Approximate values from a learned model (not simulated directly)

ML-r2SCAN run on lead feldspar (PbAl2Si2O8) [No. 15] finished: shear modulus G = 33.4 GPa